# A fitted model's guesses

crystal; symmetry; method; formation energy [eV/atom]
cubic CoPtCuGa; F-43m, No. 216; ML-DFT (r2SCAN); -0.3